1. Ge4Zn3F14 [P-62m]: ML-r²SCAN shifted to the HSE06 gap n(589 nm) 1.66